Crystal  Space group  Theory  Predicted energy gap [eV]
Na2CrF4  P21/c  ML-HSE06  3.9
Sc2Cr7As8Au2  P-3m1  ML-HSE06  0.0
Sb2SeTe2  R-3m  ML-G0W0 with spin-orbit coupling  0.3
Ta2Sr5Ba6O14  Pm  ML-HSE06  0.2
Ga2PtTe4  P2_1/m  ML-HSE06  0.1
Ti3SrO4  P-1  ML-HSE06  0.3
GaInHgO4  Imma  ML-HSE06  1.7
Zn3TeSe2  Cc  ML-HSE06  2.2
Mn2CrNb3  P4/mmm  ML-HSE06  0.0
In2Ca3Ge3  Cmcm  ML-HSE06  0.0
Nb2Ga2Ca3BaO12  P4_2/mcm  ML-HSE06  4.8
Sn6Cu3Rh8Zr7Sc3Li4Sb4  Cm  ML-DD-r²SCANH with spin-orbit coupling  0.8
Ge19Ga8  R3c  ML-HSE06  0.7
OsCeSbO6  P-31c  ML-HSE06  1.4
Sr3Fe3TaGe2O14  P321  ML-PBE0  5.0
ThVO4Cl  I-43d  ML-HSE06  4.2
W5Pd2B14  P21/m  ML-HSE06  0.0
GaPdMgLi  F-43m  ML-HSE06  0.0
Bi3Zr2Ca3  P6_3/mcm  ML-HSE06  0.0
LiAl2TaN4  Pmn21  ML-DD-r²SCANH with spin-orbit coupling  5.5
CaLu2Mn2Al4O12  C2/m  ML-HSE06  3.5
La2SbSiSe4  P-3m1  ML-HSE06  0.0
BiSc2As  P6_3/mmc  ML-HSE06  0.0
TiGaBiO5  C2/c  ML-HSE06  3.2